Calculated results with some random noise added

- monoclinic ZrO2, N_O-Sc_Zr complex: approximate HSE06 +2/+1 level relative to the VBM 1.87 eV
- o-HfO2 (Pca21), nearest-neighbour pair of Mg at a site normally held by Hf and the Y-on-Hf substitution: approximate HSE06 transition level above valence band (-1/-3) 1.93 eV
- Hf0.5Zr0.5O2 in hafnia's polar orthorhombic form, with Hf and Zr in alternate (001) planes, one Sr atom in place of a host Hf atom as a nearest neighbour of substitutional W on the Hf site: approximate HSE06 (remark: the host may rearrange around Sr_Hf–W_Hf(+2)) ε(+2/0) referenced to the valence band edge 0.63 eV
- alpha-Al2O3, La on the Al site next to La replacing an Al atom: approximate HSE06 transition level above valence band (0/-1) 8.44 eV